Estimates, from a fitted model

Columns: ML-estimated second-order elastic constant C11 [GPa]; ML-estimated enthalpy of formation from the elements [eV atom⁻¹]; ML-estimated θ_D [kelvins]; ML-estimated volume per atom [Å³]; ML-estimated melting point T_m [K]
V0.78Ti0.22 184 -0.05 340 14.60 1820
Pb0.98Mn0.02O2H2 41.9 -1.03 200 12.50 678
Au0.84Fe0.16 173 0.05 170 16.35 1109
Ni3Sn0.3Ge0.7 266 -0.27 430 11.85 1406
tetragonal B2GeMo4Si (No. 140) 417 -0.42 510 12.48 2252
Hf0.46Y0.54O1.909 316 -3.86 510 12.85 2667
Ho2.81RhMg2.19 84 -0.42 210 24.6 1146
SeAl3 101 -0.37 360 19.83 1067